Surrogate-model predictions

sapphire (Al2O3), V_O-C_i pair by ML-estimated HSE06 => charge-neutral pair binding energy 2.8 eV
4H-SiC (space group P63mc), Sb replacing a C atom paired with an extra, interstitial H atom by ML-HSE06 => binding energy with the Fermi level at the conduction band's bottom 0.88 eV
diamond-cubic Ge, vacancy left by a missing Ge atom next to F on the Ge sublattice by ML-predicted HSE06 => reaction energy gain for F_Ge(+2) + v_Ge(-1) → F_Ge–v_Ge(+1) 3.04 eV
zinc-blende ZnTe, Ti on Zn's site next to Y on Zn's site by estimated HSE06 => association energy for Ti_Zn(-1) + Y_Zn(+1) → Ti_Zn–Y_Zn(0) 0.43 eV